| compound | symmetry | system | functional | remark | result |
|---|---|---|---|---|---|
| K0.5Ag0.5NbO3/Ba0.5Ca0.5Sn0.75Ti0.25O3 on SrTiO3(001) | - | - | an ML model of a dielectric-dependent hybrid + spin-orbit coupling | this method failed a lab check | conduction band offset ΔEc (positive if lower in K₀.₅Ag₀.₅NbO₃) 1.7 eV |
| amorphous La64Nb36 oxide | - | - | ML-r2SCAN+rVV10 | a learned potential made the glass | formation energy E_f -3.5 eV atom⁻¹ |
| Be₄B₆O₁₂S(10-10) surface | P6₃mc, hexagonal | from the bulk band edges | ML-r²SCAN | - | ionization potential (IP) 7.8 eV |
| monolayer GeSe in contact with MoSi₂(110) | - | - | ML-r2SCAN+rVV10 with HSE06 band edges | this method failed a lab check | barrier height ΦBn 0.8 eV |
| a-Ge₆Se₅₄Ta₄₀ | - | - | ML-r2SCAN+rVV10 | a learned potential made the glass | mass density (ρ) 8.8 g/cm3 |
| ZrCr₂ contact on ZnO(000-1) | - | - | ML-r²SCAN | - | specific interfacial energy -3.3 J/m^2 |
| monolayer arsenene in contact with Ta(111) | - | - | ML-r2SCAN+rVV10 with HSE06 band edges | this method failed a lab check | barrier height ΦBn 1.3 eV |
| junction between InAlSb (In fraction 0.5) and AlAsSb (Sb fraction 0.875), strained to GaSb (001) | - | - | ML-HSE06 + spin-orbit coupling | this method failed a lab check | valence band offset ΔEv (positive if lower in AlAs₀.₁₂₅Sb₀.₈₇₅) 0.4 eV |
| CsInSb4 | Fdd2 | - | ML-r²SCAN | without LO-TO splitting | top zone-centre optical mode 188 cm-1 |
| tetragonal Cu₂CdSiTe₄(110) covered by orthorhombic ZrGe₂(010) | - | - | ML-r2SCAN+rVV10 with HSE06 band edges | this method failed a lab check | barrier height ΦBn 0.6 eV |
| SrB₂O₃F₂ | P31m, trigonal | point defect V_B, growth conditions giving the lowest defect formation energy | ML-r2SCAN with HSE06 band edges | further charges may be stable | formation energy with the Fermi level at midgap 1.7 eV |
| amorphous Si68La21Fe11 oxynitride with 41% N | - | - | ML-r2SCAN+rVV10 | a learned potential made the glass | elastic modulus 114 GPa |
| BaLaGaS₄(110) surface | P2₁/m, monoclinic | - | ML-r2SCAN+rVV10 | - | ionization potential (IP) 5.9 eV |
| Ti₇Si₁₅MoC₉N₄₀ | C2/m, monoclinic | - | ML-r²SCAN | - | shear modulus G 52 GPa |
| a-Ge₃₄Se₅₆As₁₀ | - | - | ML-r2SCAN+rVV10 | a learned potential made the glass | elastic modulus 20 GPa |
| amorphous Sc61Nb32Zr7 oxide | - | - | ML-r2SCAN+rVV10 | a learned potential made the glass | formation energy E_f -3.5 eV atom⁻¹ |